According to ML-DFT-r2SCAN, orthorhombic AuLa$_2$As(130) surface in Cmcm has a surface energy of 0.7 J/m².
According to ML-DFT-PBEsol, tetragonal FePt$_5$Si(111) surface in P4/mmm has a work function of 5.2 eV.
According to ML-DFT-r2SCAN, LaNi2Si2 in Fddd has a plasma frequency of 3.7 eV.
At the ML-HSE06+SOC level, the In$_{0.8125}$Ga$_{0.1875}$As/In$_{0.625}$Al$_{0.375}$As$_{0.4375}$P$_{0.5625}$ interface on In$_{0.625}$Al$_{0.375}$As(001) (remark: this method failed a lab check) shows a hole barrier from the first layer into the second of 0.4 eV.
At the ML model of the study of adsorption in HSE06+D4 (starting from r2SCAN's structures) level, trigonal Al$_2$CaFe$_3$(01$\bar{1}$2) surface in P$\bar{3}$m1 shows an adsorption energy of H by HSE06+D4 of -0.9 eV.
According to ML-r2SCAN+rVV10, non-crystalline tin zinc bismuth indium oxide (Zn/(Sn+Zn+Bi+In) = 0.41, Bi/(Sn+Zn+Bi+In) = 0.08, In/(Sn+Zn+Bi+In) = 0.05) (remark: a learned potential made the glass) has a density of 6.5 g/cm³.
At the ML-PBEsol+SOC level, tetragonal Pt$_2$Ni$_6$Zn$_2$Ba in P4/nmm shows a resistivity at 300 K of 23 μΩ cm.
At the ML-DFT-HSE06 level, cubic GaBrO$_3$(110) surface in I$\bar{4}$3m (from the bulk band edges) shows an ionization potential of 8.3 eV.
At the ML-r2SCAN+rVV10 level, hexagonal Zn$_2$MgSe$_3$(21$\bar{3}$0) surface in P6$_3$ shows a surface energy of 0.5 J/m².
According to ML-r2SCAN+rVV10 with HSE06 band edges, 6H SiC(0001)B contacted by TaAs$_2$(10$\bar{1}$) (remark: this method failed a lab check) has an electron barrier of 1.2 eV.
According to ML-DFT-r2SCAN, tetragonal K$_5$Ag$_2$Zr(114) surface in I4/mmm has a surface energy of 0.2 J/m².
According to ML-DFT-r2SCAN, orthorhombic Tl$_2$LiHO$_3$ in Immm (at 300 K) has an isotopically pure lattice thermal conductivity of 1.5 W/(m K).
According to ML-DFT-r2SCAN, Mn6IrPt in Fm-3m has a bulk modulus of 134 GPa.
At the ML-DFT-r2SCAN level, triclinic Au$_9$In$_7$YCa$_8$ in P$\bar{1}$ shows a plasma frequency of 3.2 eV.
At the ML-DFT-r2SCAN level, orthorhombic HfNiZnO$_4$ in Imma shows a hole mass of 1.9 m_e.
At the ML-r2SCAN+rVV10 with HSE06 band edges level, a LiOH(001)/Tm$_2$O$_2$S(0001) stack (remark: 4f levels left out) shows a valence offset (film less substrate) of -1.9 eV.
At the ML-r2SCAN+rVV10 level, non-crystalline Sb–Se–S (43 at.% Sb, 43 at.% Se and 14 at.% S) (remark: a learned potential made the glass) shows a formation energy of -0.2 eV/atom.
According to ML-r2SCAN with HSE06 band edges, a C dopant on an O site in cubic BaO in Fm$\bar{3}$m (in the growth that favours it most) (remark: further charges may be stable) has a formation energy with Fermi level in mid gap of 2.6 eV.
According to ML-DFT-PBEsol, the (211) surface of CrPd27Si26 in Pm-3m has a work function of 4.8 eV.
At the ML-r2SCAN+rVV10 level, amorphous Ge12As52P36 (remark: a learned potential made the glass) shows a density of 4.1 g/cm³.
According to ML-DFT-PBEsol, AgCuAs2O6 in C2/c has a formation energy of -0.9 eV per atom.
According to ML-r2SCAN+rVV10, tetragonal MnRbSb in P4/nmm has a hole mass of 0.8 m_e.
According to ML-DFT-r2SCAN, trigonal AlHfLi$_2$ in P$\bar{3}$ has a resistivity at 300 K of 40 μΩ cm.
At the ML-r2SCAN+rVV10 level, triclinic InTl$_3$Se$_6$(001) surface in P$\bar{1}$ (from the bulk band edges) shows an ionization potential of 5.1 eV.
According to ML-r2SCAN with HSE06 band edges, ReO3 on In2AsP(001) (remark: this method failed a lab check) has an electron barrier of 0.1 eV.
According to ML-r2SCAN+rVV10, a PdCoO$_2$(0001)/Ti$_2$O$_3$(0001) stack (remark: this method failed a lab check) has a work of separation of 4.1 J/m².
At the ML-DFT-r2SCAN level, hexagonal Ni$_5$Zr$_{10}$Ge$_9$Sb$_2$N in P6$_3$/mcm shows a plasma frequency of 2.0 eV.
At the ML-DFT-HSE06 level, In on Cd's site in CdSiSb2 in I-42d (remark: further charges may be stable) shows a transition level above valence band (+1/0) of 0.9 eV.
At the ML-DFT-r2SCAN level, tetragonal ZrGdGe in I4/mmm shows a shear modulus of 48 GPa.
According to ML-r2SCAN+rVV10, non-crystalline Si–C–N–O (16 at.% Si, 41 at.% C, 34 at.% N and 9 at.% O, mass density 3.464 g cm⁻³) (remark: a learned potential made the glass) has a formation energy of -0.3 eV/atom.
According to ML-r2SCAN+rVV10, hexagonal Nb$_3$LaS$_6$(0001) surface in P6$_3$22 has an ionization potential of 2.0 eV.
According to ML-HSE06+D3, orthorhombic RhMnCuSe$_4$ in Imma has an estimated band gap of 0.0 eV.